Estimates, from a fitted model

# ML-estimated Debye θ [K]; ML-estimated volume per atom [Å³ per atom]
SrCu2P1.62Sb0.38 = 272 18.26
LaSnBi3 (P21/c) = 133 31.0
V₇B = 506 12.61
K0.95Ni1.674Pt0.186Se2 = 192 21.1
BaAgPSe₄ (Ama2) = 176 27.7
CCr6Ni6 = 481 11.08
Cd₀.₉₅Pb₀.₀₅In = 130 23.9
Sr₀.₉Au₀.₁PtBi₂ (Pnma) = 158 26.8
Pd0.01Si0.99C = 1081 10.36
Se₂AlCl = 178 26.1
In₂Bi₀.₉₈S₀.₀₂ = 104 28.4
C₃Cr₂Gd₂ = 380 13.65
FeNi₅Sb₃ (P6₃/mcm) = 292 14.65
ZrMn2Al = 427 15.84
BaNiPF = 292 18.82
BaTi₂Ir₂ = 215 21.2